Estimates, from a fitted model

For each compound: ML-estimated volume per atom [Å³/atom]; ML-estimated shear modulus [GPa]; ML-estimated Debye temperature [K]; ML-estimated bulk modulus K [GPa]
DyTm₂Cd₃Pb₂F₈ | 18.07 24 208 57
Pr₃Cr₄F | 20.5 26 233 62
F₆LiMnSn [P4₂nm] | 12.84 24 339 54
Nd2W3H2Se2O17 | 13.22 30 298 75
FFeO₄RbS | 14.65 24 347 44
CaDyCo₂O₅ | 11.18 71 420 140
LaH2ClO2 | 13.40 27 342 56
SmAu₂Ge₂ | 19.62 32 217 100